Predictions of a model fitted to DFT for real and hypothetical materials.

ML-r2SCAN+rVV10 predicts that InGa3S6 (space group Pc) (at 300 K) has an isotopically pure lattice thermal conductivity of 2.71 W m⁻¹ K⁻¹. ML-r2SCAN+rVV10 gives monoclinic Sc$_{2}$MnS$_{4}$ (space group C2/m, No. 12) an isotopically pure average lattice thermal conductivity at 300 K (r2SCAN, BTE) of 3.7 W m⁻¹ K⁻¹. ML-r²SCAN gives triclinic Bi$_{3}$ScLaSr$_{3}$N$_{7}$ (space group P-1, No. 2) an isotopically pure average lattice thermal conductivity at 300 K (r2SCAN, BTE) of 2.20 W m⁻¹ K⁻¹. ML-r2SCAN+rVV10 gives MgTmAsSe (space group R3m) an isotopically pure average lattice thermal conductivity at 300 K (r2SCAN, BTE) of 7.5 W m⁻¹ K⁻¹. ML-r²SCAN gives orthorhombic InNaGeO$_{4}$ (space group Pnma, No. 62) (300 K) an isotopically pure lattice thermal conductivity of 5.7 W m⁻¹ K⁻¹. ML-r2SCAN+rVV10 gives hexagonal Pt$_{3}$W$_{3}$Rb$_{2}$Te$_{6}$ (space group P-6, No. 174) (temperature: 300) an isotopically pure average lattice thermal conductivity at 300 K (r2SCAN, BTE) of 0.88 W m⁻¹ K⁻¹. ML-r²SCAN predicts that rhombohedral Rb$_{2}$HgSe$_{2}$O$_{6}$ (space group R-3m, No. 166) (300 K) has an isotopically pure lattice thermal conductivity of 1.01 W m⁻¹ K⁻¹. ML-r²SCAN gives CuHg2InTe4 (space group Pmn21) (at 300 K) an isotopically pure lattice thermal conductivity of 1.14 W m⁻¹ K⁻¹. ML-r²SCAN predicts that triclinic TlSc$_{2}$Se$_{3}$Cl$_{3}$O$_{9}$ (space group P-1, No. 2) (300 K) has an isotopically pure lattice thermal conductivity of 0.86 W m⁻¹ K⁻¹. ML-r²SCAN gives monoclinic ReAgBa$_{2}$N$_{4}$ (space group P2$_{1}$/m, No. 11) (temperature: 300) an isotopically pure average lattice thermal conductivity at 300 K (r2SCAN, BTE) of 1.84 W m⁻¹ K⁻¹. ML-r²SCAN predicts that CaSeO3 (space group P21) has an isotopically pure average lattice thermal conductivity at 300 K (r2SCAN, BTE) of 1.31 W m⁻¹ K⁻¹. ML-r2SCAN+U predicts that trigonal CrDyTeO$_{6}$ (space group P-31c, No. 163) (300 K) has an isotopically pure lattice thermal conductivity of 11.9 W m⁻¹ K⁻¹. ML-r²SCAN gives monoclinic LiNH$_{3}$At (space group P2$_{1}$/c, No. 14) an isotopically pure average lattice thermal conductivity at 300 K (r2SCAN, BTE) of 1.42 W m⁻¹ K⁻¹. ML-r2SCAN+U gives monoclinic NiCuO$_{2}$ (space group C2/m, No. 12) (300 K) an isotopically pure lattice thermal conductivity of 29.8 W m⁻¹ K⁻¹. ML-r2SCAN+rVV10 gives Be2B2O5 (space group Cm) (temperature: 300) an isotopically pure average lattice thermal conductivity at 300 K (r2SCAN, BTE) of 93 W m⁻¹ K⁻¹. ML-r2SCAN+U gives orthorhombic FeCuSi$_{4}$O$_{10}$ (space group P2$_{1}$2$_{1}$2, No. 18) (300 K) an isotopically pure lattice thermal conductivity of 1.92 W m⁻¹ K⁻¹. ML-r²SCAN gives tetragonal AlCd$_{2}$BiAg$_{2}$Te$_{2}$O$_{12}$ (space group I4$_{1}$/acd, No. 142) (temperature: 300) an isotopically pure average lattice thermal conductivity at 300 K (r2SCAN, BTE) of 1.32 W m⁻¹ K⁻¹. ML-r²SCAN gives orthorhombic strontium monosilicide (space group Pca2$_{1}$, No. 29) (300 K) an isotopically pure lattice thermal conductivity of 3.4 W m⁻¹ K⁻¹. ML-r2SCAN+rVV10 predicts that Zn20Al19As18P3S20 (space group Cm) (at 300 K) has an isotopically pure lattice thermal conductivity of 11.2 W m⁻¹ K⁻¹. ML-r²SCAN predicts that BrHoMoO4 (space group #2) has an isotopically pure average lattice thermal conductivity at 300 K (r2SCAN, BTE) of 1.45 W m⁻¹ K⁻¹. ML-r2SCAN+rVV10 predicts that monoclinic Ta$_{2}$FeS$_{6}$ (space group Cm, No. 8) (300 K) has an isotopically pure lattice thermal conductivity of 29.7 W m⁻¹ K⁻¹. ML-r²SCAN predicts that hexagonal Sn$_{2}$Al$_{2}$Sr$_{10}$S$_{15}$ (space group P6$_{3}$, No. 173) (300 K) has an isotopically pure lattice thermal conductivity of 0.80 W m⁻¹ K⁻¹. ML-r2SCAN+rVV10 predicts that tetragonal Ga$_{2}$GeS (space group I-42d, No. 122) has an isotopically pure average lattice thermal conductivity at 300 K (r2SCAN, BTE) of 10.6 W m⁻¹ K⁻¹. ML-r²SCAN predicts that monoclinic Y$_{2}$TlTe$_{4}$ (space group C2, No. 5) (300 K) has an isotopically pure lattice thermal conductivity of 0.59 W m⁻¹ K⁻¹. ML-r²SCAN gives orthorhombic Mg$_{2}$SiGeO$_{5}$ (space group C222$_{1}$, No. 20) (temperature: 300) an isotopically pure average lattice thermal conductivity at 300 K (r2SCAN, BTE) of 3.9 W m⁻¹ K⁻¹. ML-r²SCAN gives rhombohedral Sn$_{2}$Ag$_{2}$MgCa$_{2}$Te$_{7}$ (space group R-3, No. 148) an isotopically pure average lattice thermal conductivity at 300 K (r2SCAN, BTE) of 0.55 W m⁻¹ K⁻¹. ML-r2SCAN+rVV10 gives orthorhombic HfBa$_{2}$Se$_{3}$S (space group Immm, No. 71) an isotopically pure average lattice thermal conductivity at 300 K (r2SCAN, BTE) of 1.67 W m⁻¹ K⁻¹. ML-r²SCAN predicts that orthorhombic Zn$_{3}$FeS$_{4}$ (space group Pmn2$_{1}$, No. 31) (300 K) has an isotopically pure lattice thermal conductivity of 21.1 W m⁻¹ K⁻¹. ML-r²SCAN gives monoclinic GaRbKCsP$_{2}$ (space group P2$_{1}$, No. 4) an isotopically pure average lattice thermal conductivity at 300 K (r2SCAN, BTE) of 0.53 W m⁻¹ K⁻¹. ML-r2SCAN+rVV10 predicts that BaAl2Cr2Te6As4 (space group P2/m) (at 300 K) has an isotopically pure lattice thermal conductivity of 1.05 W m⁻¹ K⁻¹. ML-r²SCAN predicts that orthorhombic AgDyS$_{2}$ (space group Pnma, No. 62) (300 K) has an isotopically pure lattice thermal conductivity of 1.06 W m⁻¹ K⁻¹. ML-r2SCAN+rVV10 gives trigonal PbRb$_{2}$S$_{2}$ (space group P3$_{1}$12, No. 151) (temperature: 300) an isotopically pure average lattice thermal conductivity at 300 K (r2SCAN, BTE) of 0.59 W m⁻¹ K⁻¹.